* NaIn(CO3)(OH)2 in No. 140: ML-r2SCAN static dielectric constant 8.4
* Sr6LiSc2AlRh2O14 in P21/c: ML-r2SCAN static dielectric constant 16.6